Machine-learning estimates

## Cmc21 Zn2PN3(100) on Fd-3m Si(110), fit 3
ML-r2SCAN+rVV10 with HSE06 band edges results
CBM of Zn<sub>2</sub>PN<sub>3</sub> relative to Si: 1.34 eV

## P4/nmm BiOF(001)/Pnma Ca<sub>2</sub>Sn(001) junction
ML-r2SCAN+rVV10 with HSE06 band edges results
CBM of BiOF relative to Ca<sub>2</sub>Sn: -0.39 eV

## Fm-3m ThO<sub>2</sub>(111)/I4<sub>1</sub>/amd TbPO<sub>4</sub>(100) junction
ML-r2SCAN+rVV10 with HSE06 band edges results
remark: 4f levels left out
CBM of ThO<sub>2</sub> relative to TbPO<sub>4</sub>: -0.99 eV

## Fm-3m CdF<sub>2</sub>(111)/P-4m2 InGaP<sub>2</sub>(100) [zincblende (110)] junction
ML-r2SCAN+rVV10 with HSE06 band edges results
CBM of CdF<sub>2</sub> relative to InGaP<sub>2</sub>: -0.89 eV

## P6<sub>3</sub>/m Si<sub>3</sub>N<sub>4</sub>(10-10)/P3<sub>2</sub>21 SiO<sub>2</sub>(10-11) junction, lattice match 2
ML-r2SCAN+rVV10 with HSE06 band edges results
CBM of Si<sub>3</sub>N<sub>4</sub> relative to SiO<sub>2</sub>: 0.26 eV

## I-43d Bi<sub>4</sub>Ge<sub>3</sub>O<sub>12</sub>(100)/I-42d CuGaS<sub>2</sub>(110) junction, lattice match 2
ML-r2SCAN+rVV10 with HSE06 band edges results
CBM of Bi<sub>4</sub>Ge<sub>3</sub>O<sub>12</sub> relative to CuGaS<sub>2</sub>: 0.44 eV

## Pnma Mg2SiO4(100) on Pnma LaLuO3(111)
ML-r2SCAN+rVV10 with HSE06 band edges results
CBM of Mg<sub>2</sub>SiO<sub>4</sub> relative to LaLuO<sub>3</sub>: -0.81 eV

## F-43m CdS(110)/I-43m Ca<sub>4</sub>Al<sub>6</sub>O<sub>13</sub>(100) junction
ML-r2SCAN+rVV10 with HSE06 band edges results
CBM of CdS relative to Ca<sub>4</sub>Al<sub>6</sub>O<sub>13</sub>: -2.27 eV

## P4/nmm LaSF(001)/F-43m SiC(100) junction
ML-r2SCAN+rVV10 with HSE06 band edges results
CBM of LaSF relative to SiC: -0.86 eV

## P4mm PbTiO<sub>3</sub>(100)/I4<sub>1</sub>/amd HfSiO<sub>4</sub>(100) junction
ML-r2SCAN+rVV10 with HSE06 band edges results
CBM of PbTiO<sub>3</sub> relative to HfSiO<sub>4</sub>: -2.87 eV

## Rb2PtCl6(111) [Fm-3m]/ZrO2(210) [Pca21] heterojunction
ML-r2SCAN+rVV10 with HSE06 band edges results
CBM of Rb<sub>2</sub>PtCl<sub>6</sub> relative to ZrO<sub>2</sub>: -3.24 eV

## Fm-3m Rb<sub>2</sub>O(111)/R-3c Fe<sub>2</sub>O<sub>3</sub>(0001) junction
ML-r2SCAN+rVV10 with HSE06 band edges results
CBM of Rb<sub>2</sub>O relative to Fe<sub>2</sub>O<sub>3</sub>: 0.06 eV

## P-3m1 BaMg<sub>2</sub>As<sub>2</sub>(0001)/Pbcn AlTaO<sub>4</sub>(010) junction
ML-r2SCAN+rVV10 with HSE06 band edges results
CBM of BaMg<sub>2</sub>As<sub>2</sub> relative to AlTaO<sub>4</sub>: 0.11 eV

## F-43m GaAs(100)/C2/c LaNbO<sub>4</sub>(110) junction
ML-r2SCAN+rVV10 with HSE06 band edges results
CBM of GaAs relative to LaNbO<sub>4</sub>: -0.63 eV

## Fm-3m BaF<sub>2</sub>(110)/P6<sub>3</sub>mc MgTe(10-10) junction
ML-r2SCAN+rVV10 with HSE06 band edges results
CBM of BaF<sub>2</sub> relative to MgTe: 1.11 eV

## Pca2<sub>1</sub> Bi<sub>2</sub>MoO<sub>6</sub>(100)/Fm-3m SrSe(100) junction
ML-r2SCAN+rVV10 with HSE06 band edges results
CBM of Bi<sub>2</sub>MoO<sub>6</sub> relative to SrSe: -1.71 eV